{"formula": "Au4MgSi3Y2", "sg": "P-4m2", "xc": "ML-r²SCAN", "reflection dip wavelength λ_dip [nm]": 656}
{"formula": "Co3Mg", "sg": "Pmmn", "xc": "ML-r²SCAN", "optical absorption per unit volume of a small spherical particle in water between 700 and 1350 nm [μm²/μm³]": 3.88}